Estimated by a model fitted to DFT

ML-estimated HSE06 hybrid DFT predicts that a complex of Ni in an interstitial position and substitutional La on the W site in 2H-tungsten(IV) selenide in P63/mmc (remark: shallow levels aren't counted) has a transition level above valence band (-1/-2) of 1.29 eV.
estimated r2SCAN meta-GGA predicts that Mn diffusing interstitially in ordered Hf0.5Zr0.5O2 in Pc (ordered ferroelectric, charge state +3) has a migration barrier of 2.04 eV.
estimated HSE06 hybrid DFT predicts that a complex of Fe in an interstitial position and substitutional Br on the O site in corundum (aluminum(III) oxide) (remark: shallow levels aren't counted) has a transition level above valence band (+1/-1) of 7.31 eV.
surrogate HSE06 hybrid DFT gives a complex of substitutional Y on the La site and substitutional C on the O site in A-lanthanum sesquioxide a binding energy (positive if they attract) (C_O(0) + Y_La(0) → C_O–Y_La(0)) of 0.38 eV.
surrogate HSE06 hybrid DFT predicts that a complex of Mn in an interstitial position and F in an interstitial position in wurtzite gallium mononitride (remark: shallow levels aren't counted) has a transition level above valence band (+1/0) of 2.09 eV.
ML-HSE06 hybrid DFT gives a complex of K in an interstitial position and H in an interstitial position in rutile germanium(IV) oxide in P42/mnm a binding energy (positive if they attract) (H_i(+1) + K_i(+1) → H_i–K_i(+2)) of -0.16 eV.
surrogate HSE06 hybrid DFT gives a complex of substitutional Sc on the Ga site and substitutional P on the O site in beta-gallium sesquioxide a binding energy (positive if they attract) (P_O(-1) + Sc_Ga(0) → P_O–Sc_Ga(-1)) of -0.38 eV.
ML-estimated HSE06 hybrid DFT gives a complex of Na in an interstitial position and Cr in an interstitial position in rutile tin(IV) oxide in P42/mnm (remark: shallow levels aren't counted) a transition level below conduction band (+3/+2) of 0.85 eV.
ML-HSE06 hybrid DFT gives a complex of Cu in an interstitial position and substitutional Mg on the In site in bixbyite diindium trioxide a binding energy (positive if they attract) (Fermi level at the conduction band's bottom) of 0.83 eV.
ML-estimated HSE06 hybrid DFT gives a complex of Cu in an interstitial position and Cu in an interstitial position in m-zirconium(IV) oxide a binding energy (positive if they attract) (between neutral defects) of 1.16 eV.
ML-HSE06 hybrid DFT predicts that a complex of substitutional Cd on the Hf site and substitutional As on the O site in hafnium(IV) oxide in Pca21 (remark: shallow levels aren't counted) has a transition level above valence band (+1/-1) of 2.71 eV.
surrogate HSE06 hybrid DFT gives a complex of substitutional Cd on the Ga site and substitutional C on the Ga site in ZB gallium monoarsenide a binding energy (positive if they attract) (between neutral defects) of 1.84 eV.
surrogate HSE06 hybrid DFT predicts that a complex of Mn in an interstitial position and a missing Hf atom in hafnon (hafnium(IV) silicate) (remark: shallow levels aren't counted) has a transition level above valence band (-1/-2) of 2.67 eV.
estimated HSE06 hybrid DFT gives P on Si's site next to W on Si's site in diamond cubic Si in Fd-3m a binding energy (positive if they attract) (Fermi level at mid-gap) of 0.19 eV.
estimated HSE06 hybrid DFT predicts that a complex of H in an interstitial position and a substitutional P dopant in cubic diamond (carbon) (remark: shallow levels aren't counted) has a transition level above valence band (+2/+1) of 0.53 eV.
ML-HSE06 hybrid DFT gives a complex of N in an interstitial position and Cl in an interstitial position in 2H-moly disulfide a binding energy (positive if they attract) (Cl_i(+1) + N_i(+1) → Cl_i–N_i(+2)) of 0.38 eV.